Throughout this document, values are a machine-learned model's estimates of what the named functional would produce, not calculations or measurements. Some random noise has been added.

What does estimated DFT-HSE06 give for the E$_{b}$ (neutral defects, > 0 is attractive) of an Al interstitial next to an As substitutional on O in rhombohedral LaAlO$_{3}$ (R$\bar{3}$c)? 4.88 eV.
We report the estimated DFT-HSE06 neutral binding energy (referenced to the two isolated neutral defects, positive if pairing is favoured) for a pair of adjacent defects in 1L-MoS<sub>2</sub> comprising the N-on-S substitution and the H-on-S substitution as 0.86 eV.
Entry for the Sc-N pair (Sc$_\text{i}$–N$_\text{i}$) in 3C-SiC (F-43m): estimated DFT-HSE06 binding energy of the complex (> 0 is attractive) for neutral pair from neutral constituents = 3.3 eV.
The estimated DFT-HSE06 number for the binding energy of the complex (energy released on pairing) for neutral defects of Sb on O's site next to Se on O's site in MgO (Fm-3m) is about 0.32 eV.
The estimated DFT-HSE06 value of the binding energy E_b (positive means attraction) for neutral defects for a defect pair of substitutional In on the Zr site and substitutional P on the O site in monoclinic zirconia (P21/c) is 1.8 eV.
With estimated DFT-HSE06, the binding energy (positive if they attract) (between neutral defects) for the Mn–W complex (Mn_i–W_Al) in rhombohedral AlLaO3 is 1.91 eV.
